Estimated by a model fitted to DFT

When C migration by the vacancy mechanism in HfO2 (space group Pca21) (polar orthorhombic, on Hf's site, paired with a vacancy of Hf, charge -4) is calculated with ML-estimated r2SCAN, the long-range migration barrier is 3.1 eV.
When the Zr_C–V_C complex carrying total charge 0 in SiC (3C) is calculated with surrogate r2SCAN, the hopping barrier for long-range diffusion is 6.1 eV.
When diffusing As interstitials carrying total charge +5 in ZrO2 (tetragonal) is calculated with estimated r2SCAN, the diffusion barrier is 2.71 eV.
When Ta migration by the vacancy mechanism in ZnSe (space group F-43m) (zinc-blende, on Zn's site, paired with a vacancy of Zn, charge 0) is calculated with surrogate HSE06, the long-range migration barrier is 1.74 eV.
We ran estimated r2SCAN on interstitial W in the +1 charge state in InGaAs2 (ordered zinc-blende) and found that its long-range migration barrier is 0.88 eV.
We ran ML-HSE06 on Te substituting O and migrating via a O vacancy in the -2 charge state in garnet Y3Al5O12 and found that its hopping barrier for long-range diffusion is 4.29 eV.
We ran surrogate r2SCAN on interstitial As diffusion in GaP (space group F-43m) (zinc-blende, charge -1) and found that its diffusion barrier is 0.82 eV.
When interstitially diffusing W in the +1 charge state in AlAs (zinc-blende) is calculated with estimated r2SCAN, the kinetic barrier to long-range diffusion is 1.49 eV.
We ran ML-predicted HSE06 on migration of interstitial palladium in BAs (space group F-43m) (zinc-blende, charge +1) and found that its diffusion barrier is 1.11 eV.
We ran surrogate r2SCAN on interstitial Cr diffusion in GaAs (space group F-43m) (zinc-blende, charge +2) and found that its migration barrier is 0.63 eV.
When mobile interstitial Ti [+4] in orthorhombic Si2N2O is calculated with ML-predicted r2SCAN, the migration enthalpy is 1.31 eV.
When interstitial Sn atoms, q = +2 in CdTe (zinc-blende) is calculated with estimated r2SCAN, the activation energy for migration is 0.93 eV.
When Sb interstitial in the +5 charge state in fluorite CaF2 is calculated with ML-predicted HSE06, the migration barrier is 2.92 eV.
We ran ML-HSE06 on the Sn_Ge-V_Ge pair in charge state +1 in Ge (diamond-cubic) and found that its activation energy for migration is 1.22 eV.